Neural-network predictions for materials that may not exist:

Ca2SiO4 in Pnma, (301) surface; ML-DFT (r2SCAN); VBM depth below vacuum 4.8 eV
BaTiS3 in Cc, (10-1) surface; ML-r2SCAN+rVV10; VBM depth below vacuum 5.5 eV
CdMg₃CaTe₅ (20-1) in P2₁; ML-DFT (r2SCAN); VBM depth below vacuum 5.9 eV
Pd₃Nb₂Se₈ (010) in Pbam; ML-DFT (r2SCAN); VBM depth below vacuum 5.6 eV
Ti₂Se₉ (01-1) in P-1; ML-r2SCAN+rVV10; VBM depth below vacuum 5.3 eV
MoAl₃Mg₂S₈ (0001) in R-3m; ML-DFT (r2SCAN); VBM depth below vacuum 4.8 eV
Zr₂Sr₃O₇ (211) in I4/mmm; ML-DFT (r2SCAN); VBM depth below vacuum 4.6 eV
YBa₂Li₂B₃N₆ (001) in Fmmm; ML-DFT (r2SCAN); VBM depth below vacuum 2.3 eV
mercury(II) metavanadate (13-3) in P-1; ML-r2SCAN+rVV10; VBM depth below vacuum 8.0 eV
antimony telluride (0001) in R-3m; ML-DFT (LDA); VBM depth below vacuum 5.0 eV
GaHo₃O₆ (21-34) in R-3; ML-DFT (r2SCAN) (remark: 4f levels left out); VBM depth below vacuum 4.9 eV
AlScCa₃Sb₄ (100) in P1; ML-DFT (r2SCAN); VBM depth below vacuum 4.1 eV
C₄H₁₀NO₅P (001) in P-1; ML-r2SCAN+rVV10; VBM depth below vacuum 6.5 eV
MgBaH₃F (102) in Pnma; ML-DFT (r2SCAN); VBM depth below vacuum 5.0 eV
CaZn(CO3)2 in Pc, (010) surface; ML-DFT (r2SCAN); VBM depth below vacuum 6.5 eV
IrBi₈Ga₃O₁₈ (100) in P2₁/m; ML-DFT (r2SCAN); VBM depth below vacuum 3.8 eV
Au₃K₃Sb₂ (10-11) in R-3m; ML-r2SCAN+rVV10; VBM depth below vacuum 3.0 eV
SiSeF₈ (001) in P-1; ML-DFT (r2SCAN); VBM depth below vacuum 9.7 eV
Ga₅Cd₁₀Cu₄LiS₂₀ (012) in P2; ML-r2SCAN+rVV10; VBM depth below vacuum 5.4 eV
distrontium cerate (111) in Pbam; ML-DFT (r2SCAN); VBM depth below vacuum 4.2 eV
Ga₂BiNdO₆ (110) in Cmc2₁; ML-DFT (r2SCAN) (remark: 4f levels left out); VBM depth below vacuum 6.1 eV
Ga₄Cu₃LiS₈ (102) in P-4; ML-DFT (r2SCAN); VBM depth below vacuum 5.3 eV
BaSn(BO3)2 in R-3, (22-43) surface; ML-DFT (r2SCAN); VBM depth below vacuum 6.2 eV
Ag₂BaSe₂ (100) in I4₁/amd; ML-DFT (r2SCAN); VBM depth below vacuum 5.0 eV